These calculated values have been blurred a little, so none is exact.

The approximate HSE06 data give the metastable (+/0) donor level above the valence band for a complex of Hf on the In site and an In vacancy in InGaZnO$_4$ (P2/m, No. 10, long-range-ordered alloy) (remark: the host may rearrange around Hf_In–v_In(+1); Hf_In–v_In can rearrange into a lower defect) as 1.78 eV.
Next is YIn on ZnO(10-10) (remark: this method failed its lab check), where approximate r2SCAN with HSE06 band edges puts the E$_c$ − E$_F$ at the interface at about 0.04 eV.
Within approximate dielectric-dependent hybrid + spin-orbit coupling, the CBM of the second layer relative to the first layer for the K$_{0.5}$Na$_{0.5}$TaO$_3$/LaGa$_{0.5}$Sc$_{0.5}$O$_3$ heterojunction on a (001) K$_{0.5}$Na$_{0.5}$TaO$_3$ substrate (remark: this method failed a lab check: barrier for electrons) comes to about 2.9 eV.
In the case of a complex of Ge on the Si site and Ge on the Si site in β-Si$_3$N$_4$, the metastable (0/-) acceptor level above the valence band from approximate r²SCAN is about 4.66 eV.
Approximate HSE06 (Ansatz, unrelaxed) ΔSBH for electrons for Se for Si in the film (site 1, with 2 Ti and 2 Si as neighbours) at a contact of amorphous Ti0.50Si0.50 on Si, wide sample 9: -0.05 eV.
For the most negative segregation energy of a solid solution of palladium in aluminum at a temperature of 650 K, approximate r²SCAN yields -0.47 eV.
Here the relative energy E$_{rel}$ on an interior Ge lattice site (main interface site taken as zero) for the GaAs/Ge(110) heterojunction with N replacing an interfacial Ge atom (areal density 1.46 × 10¹⁴ cm⁻²) is given by approximate HSE06 as 0.33 eV.
The approximate r²SCAN value of the E$_m$ (3D) for interstitial Br diffusion in zincblende ZnS (singly positive) is about 0.15 eV.
The CBM of the film relative to the substrate for a film of P4$_2$/nmc zirconia (100) on Cm ScAl$_3$N$_4$ (010) [wurtzite (11-20)], according to approximate r2SCAN+rVV10 with HSE06 band edges, is -1.43 eV.
The approximate HSE06 prediction for the (0/2-) transition level below the conduction band of a complex of a substitutional Al dopant and a substitutional As dopant in cubic diamond (C) (remark: at or just beyond a band edge in HSE06) is about 0.22 eV.
The approximate r²SCAN result for the E$_{rel}$ (lowest found at r = 4.02 Å, q = -3, zero at the nearest pair) of a complex of F on the O site and a Hf vacancy in ferroelectric orthorhombic HfO$_2$ (remark: F_O–v_Hf can rearrange into a lower defect) is about 1.13 eV.
Approximate HSE06 puts the pairing energy (Fermi level in the middle of the gap, energy released on pairing) for a complex of a substitutional Al dopant and a substitutional S dopant in diamond-cubic Ge (Fd-3m, No. 227) at about 0.8 eV.
For the CBM of the film relative to the substrate for a film of R3m indium monoselenide (0001) on Pnma distrontium germanide (100), the approximate r2SCAN+rVV10 with HSE06 band edges value is -1.1 eV.
Based on approximate r2SCAN+rVV10 with HSE06 band edges, the VBM of the film relative to the substrate for a film of P6$_3$/mmc copper scandium oxide (10-10) on P6$_3$/mmc gallium selenide (0001) is estimated at -0.38 eV.
Within the approximate r²SCAN approximation, the energy difference ΔE (Ge site in the 2nd Si$_{0.75}$Ge$_{0.25}$ atomic plane minus main interfacial site) for tin substituted for germanium or silicon at the interface of Si$_{0.75}$Ge$_{0.25}$ grown on Si(001) (areal density 1.69 × 10¹⁴ cm⁻²) (remark: the alloy is an ordered stand-in) takes the value -0.01 eV.
Density functional theory with approximate HSE06 + spin-orbit coupling puts the VBM of the first layer relative to the second layer for the InAsP (62.5% P)/In$_{0.75}$Ga$_{0.25}$As$_{0.8125}$P$_{0.1875}$ heterojunction on a (001) InP substrate at -0.2 eV.
